Estimated by a model fitted to DFT

We ran ML-r²SCAN+rVV10 on NiSi$_2$(111) grown on PbSe(111) (remark: this method failed a lab check: work of separation) and found that its W$_{sep}$ is 0.57 J m-2. When Sb$_2$Te(0001) grown on Ti$_2$AlC(0001) is calculated with ML-r²SCAN+rVV10, the W$_{sep}$ is 2.44 J m-2. When hexagonal Co(10$\bar{1}$1) grown on SrGeTeO$_6$(0001) is calculated with ML-r²SCAN+rVV10 (remark: this method failed a lab check: work of separation), the W$_{sep}$ is 0.45 J m-2. We ran ML-r²SCAN+rVV10 on NiTe$_2$(0001) grown on Nb(100) and found that its W$_{sep}$ is 2.83 J m-2. When YbIn(111) grown on rhombohedral Al$_2$O$_3$(01$\bar{1}$2) is calculated with ML-r²SCAN+rVV10 (remark: this method failed a lab check: work of separation), the W$_{sep}$ is 1.43 J m-2. When Ru(0001) grown on Sc$_2$Te$_3$(001) is calculated with ML-r²SCAN+rVV10 (remark: this method failed a lab check: work of separation), the W$_{sep}$ is 1.84 J m-2. When SnSe$_2$(0001) grown on tetragonal BaTiO$_3$(100) is calculated with ML-r²SCAN+rVV10, the W$_{sep}$ is 0.51 J m-2. When Co$_2$Si(101) grown on hexagonal BN(0001) is calculated with ML-r²SCAN+rVV10 (remark: this method failed a lab check: work of separation), the W$_{sep}$ is 0.81 J m-2. When RbTmO$_2$(10$\bar{1}$4) grown on AlNbO$_4$(110) is calculated with ML-r²SCAN+rVV10, the W$_{sep}$ is 1.28 J m-2. We ran ML-r²SCAN+rVV10 on NbSe$_2$(0001) grown on Hf(10$\bar{1}$0) and found that its W$_{sep}$ is 2.51 J m-2. We ran ML-r²SCAN+rVV10 on an Al$_3$Sc(111)/molybdenum disilicide-structured WSi$_2$(101) stack (remark: this method has passed no lab check, and failed one on pairs that react) and found that its W$_{sep}$ is 2.73 J m-2. When Sr$_3$SnO(100) grown on Ru(10$\bar{1}$1) is calculated with ML-r²SCAN+rVV10, the W$_{sep}$ is 2.42 J m-2.